| compound | theory | unrelaxed work of separation W_sep [J/m2] |
|---|---|---|
| 1L HfS2 on a Tl(10-10) electrode | ML-r2SCAN+rVV10 | 0.50 |
| 1L WSSe (Se side down) on a NiTe2 electrode | ML-r2SCAN+rVV10 | 0.30 |
| monolayer SnSe2 on NiSi2(110) | ML-r2SCAN+rVV10 | 0.51 |
| 1L α-In2Se3 (octahedral In down) on a MoSi2(110) electrode | ML-r2SCAN+rVV10 | 1.24 |
| 1L SnO on a TiTe2 electrode | ML-r2SCAN+rVV10 | 0.22 |
| monolayer SnSe2 on IrO2(110) | ML-r2SCAN+rVV10 | 0.70 |
| monolayer MoS2 on TaN(100) | ML-r2SCAN+rVV10 | 1.63 |
| 1L MoS2 on an In(101) electrode | ML-r2SCAN+rVV10 | 0.46 |
| 1L MoSi2N4 on a Pt3Sn(111) electrode | ML-r2SCAN+rVV10 | 0.47 |
| monolayer ZrNCl on RuAl(110) | ML-r2SCAN+rVV10 | 0.37 |
| 1L MoSSe (Se side down) on a Td-MoTe2 electrode | ML-r2SCAN+rVV10 | 0.27 |
| 1L ZrS2 on a ZrN(100) electrode | ML-r2SCAN+rVV10 | 1.95 |
| 1L WS2 on a Ti3C2Cl2 electrode | ML-r2SCAN+rVV10 | 0.29 |
| 1L α-In2Se3 (octahedral In down) on a PdBi2 electrode | ML-r2SCAN+rVV10 | 0.49 |
| 1L BiOBr on a VSe2 electrode | ML-r2SCAN+rVV10 | 0.24 |
| 1L Sb2Te3 on an IrO2(110) electrode | ML-r2SCAN+rVV10 | 1.44 |